Estimates from a network trained on simulations for materials that may not exist.

Within ML-r²SCAN, CdP2O6 in C2/c is found to have a band strength A of the most intense IR absorption of 1554 km/mol.